Within ML-r2SCAN meta-GGA, the (201) surface of bismuth titanium oxide (Bi2TiO6) [P4_2/mnm, tetragonal] is found to have a work function of 5.68 eV.
Within ML-r2SCAN meta-GGA, the AlOs–amorphous HfO2 interface, with 7 interfacial O atoms per nm² (remark: a learned potential made the glass) is found to have a work per unit area to separate the interface without relaxation of 3.19 J m-2.
Within ML-r²SCAN+rVV10, ordered Ni2Bi2Se3.75S1.25 [P6_3/m, hexagonal] is found to have a predicted bandgap of 0.40 eV.
Within ML-r²SCAN+rVV10 with HSE06 band edges, Pd3B(110) [Pnma]/CdTe(110) [F-43m] (remark: this method failed a lab check) is found to have an electron Schottky barrier of 0.36 eV.
Within ML-r2SCAN meta-GGA, intermetallic BaY2Au3 [Cmmm, orthorhombic] is found to have a Drude plasma frequency of 4.23 eV.
Within ML-r2SCAN meta-GGA, Ag2HgSiSe4 [P1] is found to have a low-frequency dielectric constant of 14.5.
Hg2H3RbN4Tc4 [P21/c] was studied in ML-HSE06 hybrid DFT, where its predicted bandgap equals 0.25 eV.
Within ML-r²SCAN+rVV10, Gd2BiO2(101) [I4/mmm] grown on Zr3GeO8(001) [I-42m] (remark: this method failed a lab check) is found to have a work of separation of 1.44 J m-2.
Within ML-r²SCAN+rVV10 with HSE06 band edges, P41212 TeO2(100) on Pm-3m KMgF3(100) is found to have a valence band discontinuity ΔEv (positive if higher in TeO2) of 2.48 eV.
Within ML-HSE06+SOC, the GaAs0.3125Sb0.6875–Zn0.1875Cd0.6875Mg0.125S0.8125Se0.1875 heterointerface on a (001) GaSb substrate (remark: this method failed a lab check) is found to have a conduction band discontinuity ΔEc (positive if higher in Zn0.1875Cd0.6875Mg0.125S0.8125Se0.1875) of -0.08 eV.
Within ML-r²SCAN+rVV10, Fm-3m NiSi2(110) on P21/c ZnAs2(100) (remark: this method failed a lab check) is found to have a work of separation of 0.92 J m-2.
Within ML-r²SCAN+D3, non-crystalline GeSbS (atomic ratio Ge:Sb:S = 40:23:37) (remark: a learned potential made the glass) is found to have a formation energy E_f of -0.07 eV/atom.
Within ML-r²SCAN+rVV10, non-crystalline CaMgBH (atomic ratio Ca:Mg:B:H = 26:25:31:18, density 2.636 g/cm³) (remark: a learned potential made the glass) is found to have a ΔEf of -0.04 eV/atom.
Within ML-r²SCAN+rVV10 with HSE06 band edges, Ho(10-10) [P6_3/mmc]/Zn2SnO4(001) [Imma] [spinel (100)] (remark: this method failed a lab check; 4f levels left out) is found to have an electron Schottky barrier of -0.21 eV.
O migration by the vacancy mechanism in BaTi12FeO6 [P6322] (path: the easiest) was studied in ML-r²SCAN on a learned potential's paths, where its E_mig equals 2.12 eV.
Within ML-r2SCAN meta-GGA, the (010) surface of tantalum tungsten boride (TaWB) [Cmcm, orthorhombic] is found to have a specific surface energy of 3.63 J m-2.
Within ML-r²SCAN+rVV10, potassium molybdenum selenide (KMo3Se3) [P6_3/m, hexagonal] is found to have an average linear thermal expansivity at T = 300 K of 17.5 ppm/°C.
Within ML-r2SCAN meta-GGA, TbPtSn [Pnma] is found to have a G of 45.9 GPa.
Within ML-r²SCAN with HSE06 band edges, Ta2Co/ZnSe(001) (remark: this method failed a lab check) is found to have an electron Schottky barrier of 1.36 eV.
the (001) Ca2CrSbO6 surface [P-1, triclinic] was studied in ML-r²SCAN+U, where its specific surface energy equals 1.47 J m-2.
Mo(100)/monolayer WSSe (S side down) was studied in ML-r²SCAN+rVV10, where its energy per unit area to separate the interface into unrelaxed slabs equals 1.97 J m-2.
Within an ML model of a learned potential, amorphous Sb24Si7As53Te16 is found to have a density of 5.24 g cm⁻³.
Within ML-r2SCAN meta-GGA, CaInCoPtRh [P4/nmm] is found to have a Drude plasma frequency of 3.46 eV.
Within ML-r²SCAN+rVV10, amorphous Ge23Te58Se19 (remark: a learned potential made the glass) is found to have a density of 5.13 g cm⁻³.
Within ML-r2SCAN meta-GGA, strontium copper aluminum sulfide (SrCuAlS3) [P2_1/m, monoclinic] is found to have a hole eff. mass of 1.12 m0.
Within ML-r²SCAN+rVV10, Ni(111) on top of W2B(101) (remark: this method failed a lab check) is found to have a work of separation of 4.98 J m-2.
Within ML-r2SCAN meta-GGA, PtGeO4 [Fdd2, orthorhombic] is found to have a G of 109 GPa.
Within ML-HSE06 hybrid DFT, yttrium uranium telluride (YUTe4) [C2/m, monoclinic] is found to have a predicted bandgap of 0.50 eV.
The (110) surface of calcium nickel selenide (CaNi3Se4) [Imm2, orthorhombic] was studied in ML-r²SCAN+rVV10, where its work function equals 4.98 eV.
non-crystalline Hf–Al–Ti–Ta–O (15.1 at.% Hf, 12.3 at.% Al, 6.3 at.% Ti, 1.4 at.% Ta and 64.9 at.% O) was studied in ML-r2SCAN meta-GGA (remark: a learned potential made the glass), where its zero-frequency dielectric constant equals 16.8.
Within ML-r2SCAN meta-GGA, the (011) Sr13Mn2Al3Si10Ge surface [Imma, orthorhombic] is found to have a specific surface energy of 0.77 J m-2.
Within ML-r²SCAN+rVV10, Li5NaO2Se [P4/mmm, tetragonal] is found to have a hole eff. mass of 1.46 m0.